Surrogate-model predictions

ML-estimated DFT-HSE06 predicts that the (C_B–F_N) defect complex in hexagonal BN (remark: shallow levels aren't counted) has a transition level above valence band (+1/0) of 3.6 eV.